Approximate values from a learned model for real and hypothetical materials.

With ML-r2SCAN+rVV10, we obtain for Cd4TeSeS2 (I-4) (temperature: 300) an isotope-pure κ_ph at T = 300 K, averaged over directions (BTE, r2SCAN) of 4.2 W/mK.
Calculations on Ca(111) on C-terminated Ti3AlC(111) with ML-r2SCAN+rVV10 (remark: this method failed a lab check) yield a work of separation of 2.42 J m-2.
With ML-r2SCAN with HSE06 band edges, we obtain for the Mo3Ga/AlGaSb2(001) metal-semiconductor junction (remark: this method failed a lab check) an n-type Schottky barrier of 0.54 eV.
Calculations on a Cl_O center in LaRhO3 (Pnma) (under the most favorable growth conditions for the defect) with ML-r2SCAN with HSE06 band edges (remark: further charges may be stable) yield a ΔH_f (E_F = E_VBM + E_g/2) of 2.53 eV.
With ML-HSE, we obtain for Ca3Zn2O5F10 (P21/c) an estimated E_g of 3.43 eV.
Calculations on MoP2 (I4_1/amd) with ML-r²SCAN yield a direction-averaged coefficient of linear thermal expansion (CLTE) at 300 K of 6.5 ppm/°C.
With ML-r²SCAN, we obtain for a neutral V_Rh center in Mg6NiRh5 (Immm) (Rh-rich regime) an E_form of 1.18 eV.
With ML-HSE06 + spin-orbit coupling, we obtain for an In0.8125Ga0.1875As0.4375P0.5625/Al0.3125In0.6875As heterostructure (substrate: InP(001)) (remark: this method failed a lab check) a valence band offset ΔE_v (positive if lower in In0.6875Al0.3125As) of -0.11 eV.